Crystal & Functional & Remark & Energy of formation ΔE_f [eV per atom] \\
\hline
a-Hf₀.₆₅Ba₀.₃₅O₀.₄₆N₀.₇₉ & ML-r2SCAN+rVV10 & a learned potential made the glass & -2.24 \\